ML estimates for possibly hypothetical materials (not first-principles results).

ML-r2SCAN+rVV10 and r2SCAN run on monoclinic FH24N2NaO5Pb10 (C2) finished: hole Fröhlich parameter αh = 3.4